Properties predicted by machine learning for possibly hypothetical materials (not calculations).

ML-r2SCAN+rVV10 gives non-crystalline P–Si–Hf–O (13.1 at.% P, 11.2 at.% Si, 6.9 at.% Hf and 68.8 at.% O) (remark: a learned potential made the glass) an elastic modulus (E) of 64 GPa.
ML-r2SCAN meta-GGA gives the crystalline Ta<sub>3</sub>MoN<sub>4</sub>–HfSiO<sub>4</sub> interface (remark: a learned potential made the glass) a work of separation W<sub>sep</sub> without relaxation of 0.73 J m-2.
ML-RPBE predicts that the (21-30) surface of LuCu2Ga (P63/mmc) has an E<sub>ad</sub> of N using RPBE of -1.07 eV.
ML-r2SCAN meta-GGA predicts that amorphous S88La8Ti4 oxide (remark: a learned potential made the glass) has a ΔE<sub>form</sub> of -2.11 eV/atom.
ML-HSE06 hybrid DFT predicts that a carbon-on-nitrogen substitution in Al<sub>3</sub>O<sub>3</sub>N (R-3m) (remark: further charges may be stable) has an ε(0/-) − E<sub>v</sub> of 2.73 eV.
ML-r2SCAN meta-GGA predicts that a dilute solid solution of aluminum in elemental ruthenium (Im-3m) has a dissolution energy from the elemental solute of -1.14 eV.
ML-r2SCAN meta-GGA predicts that CaSrZnN<sub>2</sub> (I4mm) has a static k value of 16.5.
ML-r2SCAN meta-GGA predicts that Ba<sub>3</sub>FeSMoO<sub>9</sub> (P4mm) has a formation energy per atom of -2.46 eV/atom.
ML-r2SCAN+rVV10 gives monolayer PdS2 on ZrN(100) an ideal work of separation (unrelaxed) of 2.77 J m-2.
ML-r2SCAN meta-GGA gives a-AuNiP (atomic ratio Au:Ni:P = 38:29:33) (remark: a learned potential made the glass; the modulus is about 15% above a fully relaxed glass's) an elastic modulus (E) of 70 GPa.
ML-r2SCAN+rVV10 and HSE06 gives RuC<sub>4</sub>O<sub>4</sub>F<sub>6</sub> (P-1) a static k value of 3.62.
ML-r2SCAN+rVV10 predicts that Ag2GaPSe4 (I-4) has a hole effective mass m<sub>p</sub>* of 0.80 m₀.
ML-r2SCAN+rVV10 predicts that amorphous Ni94Hf6 oxide (remark: a learned potential made the glass) has a density of 6.27 g/cm3.
ML-r2SCAN meta-GGA gives HfTi<sub>7</sub>Zn<sub>12</sub>TcN<sub>20</sub> (P4<sub>2</sub>/mnm) a static k value of 20.2.
ML-r2SCAN meta-GGA predicts that lanthanum stannate pyrochlore has a shear modulus G of 87 GPa.
ML-HSE06 hybrid DFT predicts that lanthanum zinc titanate (P2<sub>1</sub>/c) has a predicted band gap of 4.74 eV.
ML-r2SCAN meta-GGA predicts that Na2CaSiGe (F-43m) (remark: without LO-TO splitting) has a highest Γ-point phonon frequency of 324 1/cm.
an ML model of a dielectric-dependent hybrid + SOC predicts that the Ba<sub>0.5</sub>Ca<sub>0.5</sub>HfO<sub>3</sub>/BiSc<sub>0.25</sub>In<sub>0.75</sub>O<sub>3</sub> heterojunction (substrate: PrScO<sub>3</sub>(001)) (remark: this method failed a lab check) has a band offset CBM(BiSc<sub>0.25</sub>In<sub>0.75</sub>O<sub>3</sub>) − CBM(Ba<sub>0.5</sub>Ca<sub>0.5</sub>HfO<sub>3</sub>) of -1.11 eV.
ML-r2SCAN meta-GGA gives non-crystalline Sr–Si–Mg–O–N (22.8 at.% Sr, 16.6 at.% Si, 4.4 at.% Mg, 47.8 at.% O and 8.4 at.% N) (remark: a learned potential made the glass) a ΔE<sub>form</sub> of -2.84 eV/atom.
ML-r2SCAN meta-GGA gives the PbIrW<sub>2</sub>O<sub>8</sub>(010) surface (Cmmm) an E<sub>ads</sub> of NH<sub>3</sub> (r2SCAN) of -1.03 eV.
ML-r2SCAN meta-GGA predicts that the (0001) surface of Ir3Pt (R-3m) has a surface formation energy of 1.92 J m-2.
ML-HSE06 hybrid DFT predicts that non-crystalline Ta–Al–Sr–Si–O (14.7 at.% Ta, 13.7 at.% Al, 3.1 at.% Sr, 2.7 at.% Si and 65.8 at.% O) (remark: a learned potential made the glass) has a predicted E<sub>g</sub> (with band tails) of 4.99 eV.
ML-r2SCAN meta-GGA gives the crystalline HfLu–ZrO<sub>2</sub> interface, interfacial oxygen 7 nm⁻² (remark: a learned potential made the glass) a work of separation W<sub>sep</sub> without relaxation of 4.29 J m-2.
ML-r2SCAN meta-GGA gives Mg<sub>8</sub>Al<sub>15</sub>RuO<sub>32</sub> (R-3m) an incompressibility of 198 GPa.